YSrTe₂ in R3̄m, no. 166
functional: ML-r2SCAN+rVV10
wavelength of the reflectance dip: 648 nm

ZnRu₂La₈ in C2/m, no. 12
functional: ML-r2SCAN
elastic constant C11: 48 GPa

Na3Nd3W2O12 in Ia-3d
functional: ML-r2SCAN
maximum phonon gap width Δω_max: 76 cm^-1

Mg4Sc2FeBO10 in Cmc21
functional: ML-r2SCAN+U
log-log slope of magnetic moment versus volume: 0.04

Ga3SbSe4 in R-3m
functional: ML-r2SCAN+rVV10
electronic density of states at the Fermi level N(EF): 0.142 per eV per atom

BeCdSe₂ in I4̄2d, no. 122
functional: ML-r2SCAN+rVV10 and r2SCAN
integrated IR intensity (strongest peak): 589 km/mol

RbIF in I4/mmm, no. 139
functional: ML-r2SCAN+rVV10
E_form (SOC): -2.00 eV/atom

NiBiLa₂O₆ in P1̄, no. 2, (010) face, from the bulk band edges
functional: ML-HSE06
CBM depth below vacuum: 3.94 eV

Ti₂NpCsAsNO₅ in Cm, no. 8
functional: ML-r2SCAN
crystal density: 5.64 g/cm3

C₁₂H₁₂OsO₆ in R3, no. 146
functional: ML-r2SCAN+rVV10
elastic constant C33: 22 GPa

Au₁₁PtCu₂La₆Ca₂ in R3̄m, no. 166
functional: ML-r2SCAN
crystal density: 11.1 g/cm3

KGdSrTe₂S in Cmcm, no. 63
functional: ML-r2SCAN+rVV10
splitting between the lowest CB and the next like-spin CB: 0.11 eV

ordered In₀.₅Al₀.₅Sb in I4̄2d, no. 122, (101) face, from the bulk band edges
functional: ML-r2SCAN+rVV10
CBM depth below vacuum: 3.58 eV

AuPb₃Pd₉Hf₂Sr in P6̄, no. 174
functional: ML-r2SCAN
atomization energy per atom: 4.49 eV/atom

Sn₃ZrPb₄O₁₂ in I4mm, no. 107, 300 K
functional: ML-r2SCAN
percentage share of four-phonon interactions in the scattering of heat-conducting phonons: 21.3

MnV2O6 in C2/c
functional: ML-r2SCAN
mean phonon frequency: 391 cm^-1